These calculated values have been blurred a little, so none is exact

| Crystal | Symmetry | Case | Method | Remark | Result |
|---|---|---|---|---|---|
| wurtzite GaN | - | V_N vacancy beside Cd replacing a Ga atom | approximate HSE06 | - | binding energy (positive if they attract) (Cd_Ga(0) + v_N(+2) → Cd_Ga–v_N(+2)) 2.36 eV |
| polar orthorhombic HfO2 | - | first-neighbour pair formed by interstitial O and Ti at a site normally held by Hf | approximate HSE06 | - | energy of the +2/0 transition below the conduction band bottom 4.99 eV |
| bulk 2H-WSe2 | - | vacancy of Se next to a vacancy of W | approximate HSE06 | - | complex binding energy for total charge 0 2.59 eV |
| β-Ga2O3 | - | Mo_i in charge state +4, unpaired electrons: 2 | approximate r2SCAN | r2SCAN's barrier changed by +0.31 eV from the smaller supercell to the larger, so it may not be converged in the cell's size; In r2SCAN a form with the displaced host atom further from the guest, or the host further rearranged, lies up to 0.3 eV below the lowest compact form | migration barrier (along [0 0 1]) 0.97 eV |
| C-type Sc2O3 | - | vacancy left by a missing Sc atom paired with the Zr-on-Sc substitution at nearest-neighbour distance | approximate HSE06 | the host may rearrange around Zr_Sc–v_Sc(+1) | +1/-2 ionization level above the VBM 1.39 eV |
| α-Al2O3 | - | Ge at an Al site next to a V_O vacancy | approximate HSE06 | Ge_Al–v_O can rearrange into a lower defect | +3/+1 ionization level above the VBM 2.64 eV |
| hexagonal La2O3 | - | 1NN complex of the Sr_La substitutional defect with substitutional N on the O site | approximate HSE06 | the host may rearrange around N_O–Sr_La(+1); the host may rearrange around N_O(+2) | association energy for N_O(+2) + Sr_La(-1) → N_O–Sr_La(+1) 0.2 eV |
| Si-I | - | substitutional bismuth on the silicon sublattice next to a chlorine interstitial | approximate HSE06 | - | association energy for Bi_Si(0) + Cl_i(0) → Bi_Si–Cl_i(0) 0.66 eV |
| Si2N2O | Cmc21 | F migration by the interstitial mechanism, orthorhombic, charge -1 | approximate r2SCAN | - | hopping barrier for long-range diffusion (along [0 0 1]) 0.73 eV |
| 4H-SiC | - | complex of a germanium atom occupying a silicon site and phosphorus in place of one silicon atom | approximate HSE06 | - | binding energy (positive if they attract) (Fermi level at mid-gap) 0.34 eV |
| wurtzite AlN | - | N vacancy beside S at a N site | approximate HSE06 | - | pair binding energy (S_N(+1) + v_N(+1) → S_N–v_N(+2)) 0 eV |
| wurtzite ZnO | - | Na on Zn's site next to a vacancy of Zn | approximate HSE06 | the host may rearrange around Na_Zn–v_Zn(0) | E(0/-2) − E_VBM 0.99 eV |
| monoclinic ZrO2 | P21/c | Mg occupying one Zr site with the H_i defect as its nearest neighbour | approximate HSE06 | - | neutral binding energy 3.5 eV |
| zinc-blende GaP | F-43m | Mg on Ga's site next to O on P's site | approximate HSE06 | - | E(-1/-2) − E_VBM 2.02 eV |
| Hf0.5Zr0.5O2 in hafnia's polar orthorhombic form, with Hf and Zr in alternate (001) planes | - | Mg at a site normally held by Hf in the first coordination shell of W substituting for Hf | approximate HSE06 | the host may rearrange around Mg_Hf–W_Hf(+2) | energy of the +2/+1 transition above the valence band top 1.29 eV |
| fluorite-type CaF₂ | - | migration of the vanadium interstitial, 2+ charge state, unpaired electrons: 3 | approximate DFT (r2SCAN) | r2SCAN's barrier changed by -0.35 eV from the smaller supercell to the larger, so it may not be converged in the cell's size | 3D migration barrier 2.78 eV |